Estimates, from a fitted model

Each compound, then its ML-estimated band gap energy [eV]
Cs4B7.65Sb1.35Se9 2.10
Ce2Mo3I2O10 1.93
MoSe1.9Te0.1 1.45
Sb1.2Ta0.8O5 3.75
Ga(TeS4)(SH) 2.31
CuGaS0.44Se1.56 1.87
Ba2LiCu3S5 0.56
RbFeI3 [Cmcm, No. 63] 2.39
InO0.7N0.3 1.54
Na2Hg3Ge2Te8 0.94
K4Hf3As14 0.86
Li2Ho6Zn3H2S14 2.81
Sm0.98Yb0.02AsO4 5.50
ErRh4In3Se12 0.79
Cu2ZnSn0.65Ge0.35S4 1.66
LiFeSe2 0.64
Ba2ScGaTe5 0.98
CeVSe4 [C2/c] 0.67
Cd0.95Zn0.05Al2Se4 3.05
Ca0.75Ba0.25AgAs 0.47
MnGe2Se4 1.39
Cs2SeBr6 2.19
Ni2PbSeO6 2.80
Ba2SiTe2S2 2.42